# Properties predicted by machine learning for possibly hypothetical materials

formula, functional, remark, effective work function (EWF) [eV]
"crystalline NbAl/a-HfO2, with 4.5 interfacial O atoms per nm²", ML-r²SCAN, a learned potential made the glass; this method failed a lab check, 3.9
"HfNi/a-HfSiO4, with 4.5 interfacial O atoms per nm²", ML-r²SCAN, a learned potential made the glass; this method failed a lab check, 4.1